Predictions of a model fitted to DFT for materials that may not exist (not calculations):

Compound  Symmetry  Case  Method  Remark  Formation energy with the Fermi level at midgap [eV]
CsAuTeS2  C2/m  vacancy on the Cs sublattice, in the growth that favours it most  ML-r²SCAN+rVV10 with HSE06 band edges  further charges may be stable  0.7
sodium holmium sulfide NaHoS2  I-42d  S on the Ho site, in the growth that favours it most  ML-r²SCAN with HSE06 band edges  further charges may be stable  2.0
ordered Cd0.75Zn0.25O  Cmmm  Zn interstitial, in the growth that favours it most  ML-r²SCAN with HSE06 band edges  further charges may be stable  -0.2
gallium aluminum oxide GaAlO3  Pna21  substitutional Si impurity at the Ga site, in the growth that favours it most  ML-r²SCAN with HSE06 band edges  further charges may be stable  0.0